Estimates, from a fitted model

# ML-estimated bulk modulus B [GPa]
Al2 H8 Zn1 is 14.5
Co1 Cr1 O2 (#166) is 179
Br1 O1 Sr1 (#59) is 34.7
Eu2MgZnB2Se7 is 43.7
Sn8 Ti3 is 86
C4 Ge1 Rh4 is 213
Ag1 As2 Os2 is 152
Au2 Se4 Sr1 is 37.2
N8 Zr7 is 213
Sr₃MoV₀.₀₃P₀.₉₇O₈.₅ is 68
Mo3Sb6.29Te0.71 is 113
NaI₀.₀₃Br₀.₉₇ is 20.3
Os1 P1 Pd1 is 228
TiAgO is 149
Ta2RbC is 78
Tm₀.₉₆Te₀.₆S₀.₄ is 81